Sr2La3Al7InGa8Ir3 (P3) / ML-DFT (r2SCAN) / plasmonic quality −ε1/ε2 at 633 nm 0.05
Gd<sub>3</sub>Mg<sub>3</sub>ZnCu<sub>2</sub>Pd<sub>7</sub> (No. 166) / ML-DFT (r2SCAN) / plasmonic quality −ε1/ε2 at 633 nm 0.49
Y<sub>3</sub>GaCu<sub>4</sub>Si<sub>7</sub>Mo<sub>3</sub> (No. 139) / ML-DFT (r2SCAN) / plasmonic quality −ε1/ε2 at 633 nm 0.00
Sc<sub>2</sub>TiIr<sub>3</sub> (No. 123) / ML-DFT (r2SCAN) / plasmonic quality −ε1/ε2 at 633 nm 0.06
CoNi<sub>6</sub>Ag (No. 123) / ML-DFT (r2SCAN) / plasmonic quality −ε1/ε2 at 633 nm 0.76
ScHfZr2 (P4/mmm) / ML-DFT (r2SCAN) / plasmonic quality −ε1/ε2 at 633 nm 0.39
Au<sub>7</sub>Ga (No. 225) / ML-DFT (r2SCAN) / plasmonic quality −ε1/ε2 at 633 nm 1.63
Fe<sub>5</sub>Rh<sub>2</sub>W (No. 139) / ML-DFT (r2SCAN) / plasmonic quality −ε1/ε2 at 633 nm 0.05
Ba2Al12Fe7PdSe6 (P-3m1) / ML-DFT (r2SCAN) / plasmonic quality −ε1/ε2 at 633 nm 0.00
TiNb<sub>13</sub>Ge<sub>8</sub>C<sub>3</sub> (No. 15) / ML-DFT (r2SCAN) / plasmonic quality −ε1/ε2 at 633 nm 0.00
Mn<sub>3</sub>Ru<sub>4</sub>Ir<sub>9</sub> (No. 166) / ML-DFT (r2SCAN) / plasmonic quality −ε1/ε2 at 633 nm 0.35
AlVZnIr (No. 6) / ML-DFT (r2SCAN) / plasmonic quality −ε1/ε2 at 633 nm 0.01
InAs<sub>9</sub>Al<sub>2</sub> (No. 141) / ML-DFT (r2SCAN) / plasmonic quality −ε1/ε2 at 633 nm 0.04
Ta<sub>5</sub>Ga<sub>4</sub>Pd<sub>14</sub>W (No. 166) / ML-DFT (r2SCAN) / plasmonic quality −ε1/ε2 at 633 nm 0.10
Ca<sub>2</sub>CuIn (No. 11) / ML-DFT (r2SCAN) / plasmonic quality −ε1/ε2 at 633 nm 1.01
URuSb<sub>2</sub> (No. 129) / ML-DFT (r2SCAN) / plasmonic quality −ε1/ε2 at 633 nm 0.10
La<sub>3</sub>Mg<sub>3</sub>Pd<sub>2</sub>Ag (No. 189) / ML-DFT (r2SCAN) / plasmonic quality −ε1/ε2 at 633 nm 0.59
Mg4Au3Bi (R-3m) / ML-DFT (r2SCAN) / plasmonic quality −ε1/ε2 at 633 nm 1.10
VMo<sub>2</sub>NiP<sub>4</sub> (No. 164) / ML-DFT (r2SCAN) / plasmonic quality −ε1/ε2 at 633 nm 0.00
Sn2Pt2ZnSi (Ibam) / ML-DFT (r2SCAN) / plasmonic quality −ε1/ε2 at 633 nm 0.36
BaLaIn<sub>6</sub> (No. 25) / ML-DFT (r2SCAN) / plasmonic quality −ε1/ε2 at 633 nm 0.30
Y<sub>4</sub>GeS<sub>2</sub> (No. 63) / ML-DFT (r2SCAN) / plasmonic quality −ε1/ε2 at 633 nm 0.00
Sc6GaNi14B5 (P63/mmc) / ML-DFT (r2SCAN) / plasmonic quality −ε1/ε2 at 633 nm 0.19
Sr2Au4ZnSb3 (P-4m2) / ML-DFT (r2SCAN) / plasmonic quality −ε1/ε2 at 633 nm 0.03